# Values estimated by a neural network for known or invented materials

Compound, Method, Remark, Estimated Tauc gap [eV]
amorphous barium hafnium oxynitride (Ba0.53Hf0.47O0.895N0.383), ML-r²SCAN with HSE06's shift, a learned potential made the glass; this method failed a lab check, 3.30
amorphous Se0.61Ge0.36Te0.03, ML-r²SCAN with HSE06's shift, a learned potential made the glass; this method failed a lab check, 1.36
amorphous B0.51Si0.38Al0.11O1.69, ML-r²SCAN with HSE06's shift, a learned potential made the glass; this method failed a lab check, 7.76
amorphous Se0.48Zn0.3Sb0.16Ge0.06, ML-r²SCAN with HSE06's shift, a learned potential made the glass; this method failed a lab check, 1.45